Estimates for ideal, clean interfaces

potassium oxide (111) covered by Pd₄Se(100)
functional: ML-predicted r²SCAN+rVV10
remark: this method failed a lab check: work of separation
ideal work of separation: 1.13 J m-2

RbLuO₂(0001) covered by tungsten carbide (101̄0)
functional: ML-predicted r²SCAN+rVV10
remark: this method failed a lab check: work of separation
ideal work of separation: 0.69 J m-2

CuAu(001) covered by Pt₂Te₃(0001)
functional: ML-predicted r²SCAN+rVV10
ideal work of separation: 1.59 J m-2

gold(001) coating on magnesium fluoride (110)
functional: ML-predicted r²SCAN+rVV10
remark: this method failed a lab check: a work of adhesion's change between two substrates
ideal work of separation: 0.53 J m-2

cubic copper(I) iodide (110) covered by trigonal silica(101̄1)
functional: ML-predicted r²SCAN+rVV10
ideal work of separation: 0.76 J m-2

F-43m NiMnSb(111) on Fm-3m Cu(100)
functional: ML-predicted r²SCAN+rVV10
ideal work of separation: 2.82 J m-2

Fm-3m RbCl(100) on Fm-3m CsF(100)
functional: ML-predicted r²SCAN+rVV10
ideal work of separation: 0.2 J m-2

diiron boride (211) covered by Zr₂InN(0001)
functional: ML-predicted r²SCAN+rVV10
ideal work of separation: 4.77 J m-2

HfW₂(111) covered by hafnium dodecaboride (111)
functional: ML-predicted r²SCAN+rVV10
ideal work of separation: 8.23 J m-2

Cmcm YGe3(010) on R-3m YOF(0001)
functional: ML-predicted r²SCAN+rVV10
remark: this method failed a lab check: work of separation
ideal work of separation: 0.93 J m-2

rhombohedral copper aluminum oxide (112̄0) covered by titanium disilicide (001) (Fddd)
functional: ML-predicted r²SCAN+rVV10
remark: this method failed a lab check: work of separation
ideal work of separation: 1.45 J m-2

tetraindium tritelluride (010) covered by Ir₂Si(010)
functional: ML-predicted r²SCAN+rVV10
remark: this method failed a lab check: work of separation
ideal work of separation: 1.1 J m-2

CoAl(110) on OsB2(210) (ruthenium diboride structure)
functional: ML-predicted r²SCAN+rVV10
remark: this method has passed no lab check, and failed one on pairs that react
ideal work of separation: 3.57 J m-2

magnesium germanium arsenide (110) covered by SrPd₅(101̄0)
functional: ML-predicted r²SCAN+rVV10
remark: this method failed a lab check: work of separation
ideal work of separation: 2.92 J m-2

ilmenite-type calcium stannate (011̄2) covered by lanthanum oxysulfide (011̄1)
functional: ML-predicted r²SCAN+rVV10
ideal work of separation: 1.18 J m-2

yttrium scandate (100) covered by iron platinum (001)
functional: ML-predicted r²SCAN+rVV10
remark: this method failed a lab check: work of separation
ideal work of separation: 2.11 J m-2

thallium antimony telluride (0001) covered by zirconium pentatelluride (010)
functional: ML-predicted r²SCAN+rVV10
remark: this method failed a lab check: work of separation
ideal work of separation: 0.26 J m-2

Ti₆Ge₅(010) covered by magnesium(0001)
functional: ML-predicted r²SCAN+rVV10
ideal work of separation: 1.74 J m-2

Fm-3m Pd(110) on R-3 CaSnO3(10-14)
functional: ML-predicted r²SCAN+rVV10
remark: this method failed a lab check: work of separation
ideal work of separation: 1.53 J m-2

Ti₃O(0001) covered by niobium diantimonide (001)
functional: ML-predicted r²SCAN+rVV10
ideal work of separation: 3.84 J m-2

Fm-3m KCl(100) on Fm-3m AgBr(110)
functional: ML-predicted r²SCAN+rVV10
ideal work of separation: 0.33 J m-2

YRh₂(110) covered by cobalt monoboride (001)
functional: ML-predicted r²SCAN+rVV10
ideal work of separation: 4.01 J m-2

magnesium aluminate (100) covered by TbHg(100)
functional: ML-predicted r²SCAN+rVV10
remark: this method failed a lab check: work of separation
ideal work of separation: 2.83 J m-2

P63/mmc Er(0001) on Pbcn W2C(010)
functional: ML-predicted r²SCAN+rVV10
ideal work of separation: 4.4 J m-2

potassium iodide (110) covered by Nb₅Ge₃(110)
functional: ML-predicted r²SCAN+rVV10
remark: this method failed a lab check: work of separation
ideal work of separation: 0.72 J m-2

cerium(001) coating on Ti-ended Ti₂AlC(0001)
functional: ML-predicted r²SCAN+rVV10
remark: this method has passed no lab check, and failed one on pairs that react
ideal work of separation: 2.94 J m-2

gallium arsenide (110) covered by rhodium monotelluride (101̄0)
functional: ML-predicted r²SCAN+rVV10
remark: this method failed a lab check: work of separation
ideal work of separation: 1.11 J m-2

P3112 V6C5(0001) on P4/mbm Ta3B2(110)
functional: ML-predicted r²SCAN+rVV10
ideal work of separation: 5.8 J m-2

chromium germanium telluride (0001) covered by germanium(111)
functional: ML-predicted r²SCAN+rVV10
ideal work of separation: 0.56 J m-2

sodium sulfide (110) covered by LaMg₃(111)
functional: ML-predicted r²SCAN+rVV10
remark: this method failed a lab check: work of separation
ideal work of separation: 0.94 J m-2

Cmcm ZrSi(010) on Fddd Sc2S3(001)
functional: ML-predicted r²SCAN+rVV10
remark: this method failed a lab check: work of separation
ideal work of separation: 0.89 J m-2

KHoS₂(101̄4) covered by tetragonal lead titanate (100)
functional: ML-predicted r²SCAN+rVV10
ideal work of separation: 1.62 J m-2